# Output of a DFT surrogate for possibly hypothetical materials (not calculations)

When SrHf0.75Ti0.25O3/LaLu0.75Y0.25O3 on SrZr0.5Sn0.5O3(001) is calculated with an ML model of a dielectric-dependent hybrid + SOC (remark: this method failed a lab check), the conduction band offset (LaLu₀.₇₅Y₀.₂₅O₃ relative to SrHf₀.₇₅Ti₀.₂₅O₃) is 2.34 eV. When the Sr₀.₅Pb₀.₅Zr₀.₇₅Sn₀.₂₅O₃–Sr₀.₅Ba₀.₅HfO₃ heterointerface, pseudomorphic on Ba₀.₅Ca₀.₅ZrO₃(001) is calculated with an ML model of a dielectric-dependent hybrid + SOC (remark: this method failed a lab check), the valence band offset (Sr₀.₅Pb₀.₅Zr₀.₇₅Sn₀.₂₅O₃ relative to Ba₀.₅Sr₀.₅HfO₃) is 1.09 eV.